Estimated by a model fitted to DFT

## GeTe(11-20) (R3m) with an AlTi4N3(0001) (P63/mmc) overlayer
ML-predicted r2SCAN+rVV10 results
remark: this method failed a lab check: work of separation
work of separation W_sep: 2.88 J m-2

## P63/mmc V2AlC(10-10) on P63/mmc MoS2(0001)
ML-predicted r2SCAN+rVV10 results
remark: this method failed a lab check: work of separation
work of separation W_sep: 0.76 J m-2

## Sb(0001)/Mo2N(101) (anti-anatase structure) stack
ML-predicted r2SCAN+rVV10 results
remark: this method has passed no lab check, and failed one on pairs that react
work of separation W_sep: 1.49 J m-2

## FeSi(100) (P213) with a TiRu(110) (Pm-3m) overlayer
ML-predicted r2SCAN+rVV10 results
remark: this method failed a lab check: work of separation
work of separation W_sep: 4.93 J m-2

## PtS2(0001) (P-3m1) with a Cr3Si(100) (Pm-3n) overlayer
ML-predicted r2SCAN+rVV10 results
remark: this method failed a lab check: work of separation
work of separation W_sep: 2.37 J m-2

## MnPt(001) (P4/mmm) with a Co2FeAl(100) (Fm-3m) overlayer
ML-predicted r2SCAN+rVV10 results
work of separation W_sep: 5.22 J m-2

## GeSb2Te4(0001) (R-3m) with a SnSe(100) (Pnma) overlayer
ML-predicted r2SCAN+rVV10 results
work of separation W_sep: 0.33 J m-2

## Rb2Se(110) (Fm-3m) with a LaScO3(001) (Pnma) overlayer
ML-predicted r2SCAN+rVV10 results
work of separation W_sep: 0.71 J m-2